Surrogate-model predictions

{"formula": "diamond (C)", "case": "Au_C-Mn_i pair", "xc": "ML-estimated HSE06", "binding energy (positive if they attract) (between neutral defects) [eV]": 6.58}
{"formula": "monoclinic HfO2", "case": "Br_O substitutional defect as a nearest neighbour of Ca on the Hf sublattice", "xc": "ML-estimated HSE06", "energy gain upon Br_O(0) + Ca_Hf(-2) → Br_O–Ca_Hf(-2) [eV]": 0.79}
{"formula": "2H-MoS2", "sg": "P63/mmc", "case": "complex of Cl in place of one S atom and a W_Mo substitution", "xc": "estimated HSE06", "remark": "shallow levels aren't counted", "+1/0 thermodynamic level (from VBM) [eV]": 0.82}
{"formula": "Al2O3", "sg": "C2/m", "case": "diffusing Mg interstitials [0], θ-phase", "xc": "ML-estimated r2SCAN", "migration barrier [eV]": 0.59}